Rough figures, taken from calculations and perturbed at random

| formula | system | theory | remark | result |
|---|---|---|---|---|
| sapphire (Al2O3) | complex of the Ge-on-Al substitution and the V_O defect at nearest-neighbour separation | approximate HSE06 | Ge_Al–v_O can rearrange into a lower defect | reaction energy gain for Ge_Al(0) + v_O(0) → Ge_Al–v_O(0) 1.99 eV |
| wurtzite GaN | P at a site normally held by N and C substituting for Ga side by side | approximate HSE06 | C_Ga–P_N(+1) can rearrange into a lower defect; C_Ga–P_N can rearrange into a lower defect; at or just beyond a band edge in HSE06 | transition level above valence band (+1/0) 3.48 eV |